Estimates, from a fitted model

# ML-estimated elastic stiffness c_11 [GPa]
Ge0.91Sn0.09 | 115
ZnKCl$_{3}$ | 31.1
Sn$_{6}$Hf$_{9}$N$_{20}$ | 374
Pr3BMoO9 | 162
Ti0.7Zn1.3 | 191
LaMgSnPdF13 | 74
EuS$_{0.99}$O$_{0.01}$ | 129
cubic Zr$_{0.13}$V$_{0.87}$ (Im$\bar{3}$m) | 193